formula; symmetry; system; method; remark; transition level above valence band (+1/0) [eV]
Sn3N4; Fd-3m, cubic; S_N; ML-HSE06; further charges may be stable; 1.67